{"compound": "Be3BaSe4", "space_group": "P-43m", "method": "ML-DFT (r2SCAN)", "Tr(κL)/3 of the isotopically pure material at 300 K (BTE, r2SCAN functional) [W/(m·K)]": 5.3}
{"compound": "potassium tetracyanocuprate(I) (K3Cu(CN)4)", "space_group": "R3c", "method": "ML-DFT (r2SCAN)", "effective mass (holes) [m0]": 11.5}
{"compound": "MgS/Ga0.375Al0.625As interface, strained to GaAs (110)", "method": "ML-HSE06+SOC", "remark": "this method failed a lab check", "valence-band edge of MgS above that of Al0.625Ga0.375As [eV]": -2.37}
{"compound": "Ti8Pd4Ca", "space_group": "I4/mmm", "system": "neutral vacancy on the Pd sublattice (VPd), in the palladium-rich limit", "method": "ML-DFT (r2SCAN)", "defect formation energy [eV]": 2.89}
{"compound": "Zn2MnPu", "space_group": "P-4", "method": "ML-r2SCAN, quasi-harmonic to first order", "r²SCAN orientation-averaged coefficient of linear thermal expansion at 300 K [ppm/°C]": 17.8}
{"compound": "PdTi2N", "space_group": "P63/mmc", "system": "one palladium and one titanium atom with their lattice sites swapped, charge: 0", "method": "ML-DFT (r2SCAN)", "energy cost of swapping two nearby atoms [eV]": 2.38}
{"compound": "BaGe4O9 (barium tetragermanate)", "space_group": "P321", "system": "erbium-for-germanium substitution", "method": "ML-hybrid DFT (HSE06)", "remark": "further charges may be stable; 4f levels left out", "(0/−1) charge transition level above the VBM [eV]": 1.31}
{"compound": "AlIn3As4", "space_group": "P-43m", "system": "H interstitial (H_i)", "method": "an ML model of the study of a defect (r2SCAN+rVV10, against HSE06's band edges)", "remark": "further charges may be stable", "E_f(defect) at EF = (EV + EC)/2 for the most favorable chemical potentials [eV]": 1.75}